Surrogate-model predictions

1. Al₃Sc(111)–Ta₂Si(112) interface: surrogate r²SCAN+rVV10 (remark: this method has passed no lab check, and failed one on pairs that react) ideal work of separation 3.21 J m-2
2. monoclinic MoO₂(101̄)/orthorhombic Co₂Si(001): surrogate r²SCAN+rVV10 ideal work of separation 1.88 J m-2
3. tetragonal Ta₂Ni(110)/cubic LuPd(111): surrogate r²SCAN+rVV10 ideal work of separation 4.24 J m-2
4. AgMg(110)–Mo₂N(100) interface: surrogate r²SCAN+rVV10 (remark: this method has passed no lab check, and failed one on pairs that react) ideal work of separation 2.19 J m-2
5. Pb(111)–TeO₂(101) interface: surrogate r²SCAN+rVV10 (remark: this method failed a lab check: a work of adhesion's change between two substrates) ideal work of separation 0.36 J m-2
6. Ba(110)–PdSi(111) interface: surrogate r²SCAN+rVV10 (remark: this method has passed no lab check, and failed one on pairs that react) ideal work of separation 2.12 J m-2
7. bcc Cr(111)/monoclinic MoO₂(100): surrogate r²SCAN+rVV10 ideal work of separation 3.08 J m-2
8. SiC(100) (F4̄3m)/tetragonal Sr₄P₂O(001): surrogate r²SCAN+rVV10 ideal work of separation 2.05 J m-2
9. hexagonal WC(112̄0)/hexagonal BN(0001): surrogate r²SCAN+rVV10 (remark: this method failed a lab check: work of separation) ideal work of separation 0.65 J m-2
10. Fm-3m Al(111) on P63/mmc Be(10-11): surrogate r²SCAN+rVV10 ideal work of separation 2.14 J m-2
11. cubic SrPd₂(100)/TiO₂(112) (I4₁/amd): surrogate r²SCAN+rVV10 (remark: this method failed a lab check: work of separation) ideal work of separation 1.46 J m-2
12. B2 YAg(100)/tetragonal Co₂B(110): surrogate r²SCAN+rVV10 ideal work of separation 4.78 J m-2